Estimates for ideal, clean interfaces

1. rutile IrO₂ (110)/tetragonal BaCu₂O₂ (112): ML-estimated r2SCAN+rVV10 (remark: this method failed a lab check: work of separation) ideal work of separation 1.86 J/m²
2. cubic HoTe (100)/tetragonal Nb₄N₅ (100): ML-estimated r2SCAN+rVV10 ideal work of separation 1.89 J/m²